# Learned estimates of DFT results for materials that may not exist (not first-principles results)

Q: What does ML-DFT (r2SCAN) give for monoclinic Ag₂F₆In (space group P2₁/c, monoclinic)?
A: The plasma frequency is 0.59 eV.

Task: estimate the ML-DFT (r2SCAN) result for cubic CoNiScZn (space group F4̄3m, cubic).
Answer: plasma frequency 3.42 eV

Q: What does ML-DFT (r2SCAN) give for orthorhombic BCa₃Ga₂Ge (space group Imm2, orthorhombic)?
A: The plasma frequency is 2.95 eV.

Q: What does ML-DFT (r2SCAN) give for Mg2FeAg9 (space group P4/mmm)?
A: The plasma frequency is 5.65 eV.

Task: estimate the ML-DFT (r2SCAN) result for SrY2Sn2 (space group P4/mbm).
Answer: plasma frequency 2.05 eV

Task: estimate the ML-DFT (r2SCAN) result for tetragonal Ag₁₅Al₅In₂Sr₂ (space group P4₂/mmc, tetragonal).
Answer: plasma frequency 4.65 eV

Task: estimate the ML-DFT (r2SCAN) result for trigonal B₁₂CrHfMg₄ (space group P3̄m1, trigonal).
Answer: plasma frequency 3.15 eV

Q: What does ML-DFT (r2SCAN) give for orthorhombic AuBa₆Cd₁₅Ga₂ (space group Cmcm, orthorhombic)?
A: The plasma frequency is 2.28 eV.

Q: What does ML-DFT (r2SCAN) give for La3Rh2Al9 (space group P21)?
A: The plasma frequency is 2.03 eV.

Task: estimate the ML-DFT (r2SCAN) result for tetragonal Co₅ScSi₂ (space group P4/mmm, tetragonal).
Answer: plasma frequency 3.69 eV

Task: estimate the ML-DFT (r2SCAN) result for triclinic In₃Mg₂Sn₂ (space group P1̄, triclinic).
Answer: plasma frequency 6.71 eV

Task: estimate the ML-DFT (r2SCAN) result for tetragonal CrFe₄V₅ (space group P4/mmm, tetragonal).
Answer: plasma frequency 4.21 eV